formula, space group, method, result
Ca-Rh-Pd compound Ca4RhPd2, R-3m, ML-r²SCAN, unscreened plasma frequency 3.1 eV
Lu-Cu-Al compound LuCuAl4, I4/mmm, ML-r²SCAN, unscreened plasma frequency 5.1 eV
LaNi4Si2, P42/mnm, ML-r²SCAN, unscreened plasma frequency 3.1 eV
Ca2Ta5Be14CuBi28P3, Pmm2, ML-r²SCAN, unscreened plasma frequency 3.0 eV
ZrCuGeSi, P4/nmm, ML-r²SCAN, unscreened plasma frequency 4.4 eV
Sr-Mn compound Sr2Mn3, Cmcm, ML-r²SCAN, unscreened plasma frequency 1.9 eV
Cs5Y2Sc3InS11, R-3m, ML-r²SCAN, unscreened plasma frequency 1.2 eV
titanium tungsten molybdenum carbide Ti3W2MoC6, R-3m, ML-r²SCAN, unscreened plasma frequency 3.7 eV
Zr4Al4Cr2Ni2Pt3Rh, P-4m2, ML-r²SCAN, unscreened plasma frequency 2.6 eV
Ca5Sc2N2O2, P-62m, ML-r²SCAN, unscreened plasma frequency 2.5 eV
strontium silver palladium oxide Sr4AgPd3O12, Im-3m, ML-r²SCAN, unscreened plasma frequency 2.1 eV
Ca-Ir-Zn compound CaIr2Zn4, I4/mmm, ML-r²SCAN, unscreened plasma frequency 4.6 eV
Nb-W-Zn compound Nb4WZn3, P4/mmm, ML-r²SCAN, unscreened plasma frequency 3.4 eV
Zr3Ti2, C2/c, ML-r²SCAN, unscreened plasma frequency 2.5 eV
MnRe4GeRu4C5, P23, ML-r²SCAN, unscreened plasma frequency 1.7 eV
Ta-Fe-Pd compound TaFePd2, Pmmn, ML-r²SCAN, unscreened plasma frequency 3.2 eV
Li4Co6Si5Ir5, I-4m2, ML-r²SCAN, unscreened plasma frequency 3.6 eV
Ta-Nb-Pt compound TaNbPt2, P4/mmm, ML-r²SCAN, unscreened plasma frequency 6.5 eV
NbZn3Ga3, R-3m, ML-r²SCAN, unscreened plasma frequency 5.1 eV
radium yttrium lanthanum selenide Ra3Y3LaSe8, P1, ML-r²SCAN+rVV10, unscreened plasma frequency 2.7 eV
Sc3BiAs2, Immm, ML-r²SCAN+rVV10, unscreened plasma frequency 2.7 eV
scandium ruthenium iron carbide ScRu2FeC, P4/mmm, ML-r²SCAN, unscreened plasma frequency 3.1 eV
hafnium manganese indium silicide Hf8Mn3InSi7, P63/mmc, ML-r²SCAN, intraband plasma energy at the r2SCAN level 1.8 eV
platinum arsenide Pt7As3, R-3, ML-r²SCAN, unscreened plasma frequency 2.9 eV
gallium tin oxide GaSnO2, P63/mmc, "ML-r²SCAN, from the Fermi surface", mean plasma frequency 6.4 eV
Er-Rh-Al compound ErRhAl, Pnma, ML-r²SCAN, unscreened plasma frequency 3.7 eV
Nb-Ag-Ru compound Nb3AgRu2, Cmmm, ML-r²SCAN, unscreened plasma frequency 4.2 eV
Sc-Ru-Ir-Sn compound ScRuIrSn, F-43m, ML-r²SCAN, unscreened plasma frequency 1.2 eV
hafnium tantalum titanium nitride HfTaTi3N2, R3m, ML-r²SCAN+rVV10, unscreened plasma frequency 3.1 eV
gallium platinum arsenide GaPt3As, P-31m, ML-r²SCAN, unscreened plasma frequency 4.6 eV
NiSi, P213, ML-r²SCAN, unscreened plasma frequency 3.0 eV
Ca-Ni-Bi compound Ca3Ni4Bi4, P21/c, ML-r²SCAN, unscreened plasma frequency 2.6 eV